Predictions of a model fitted to DFT for possibly hypothetical materials

| Compound | Space group | Functional | Workfunction [eV] |
|---|---|---|---|
| ScBe$_{2}$B$_{12}$(11$\bar{2}$) slab | Cm | ML-r2SCAN | 4.55 |
| ScHf$_{3}$N$_{4}$(0001) slab | R$\bar{3}$m | ML-r2SCAN | 3.71 |
| Pt$_{2}$Si(11$\bar{2}$0) slab | P6$_{3}$/mmc | ML-r2SCAN | 5.26 |
| Zr$_{5}$CSb$_{3}$(11$\bar{2}$0) slab | P6$_{3}$/mcm | ML-PBEsol | 4.15 |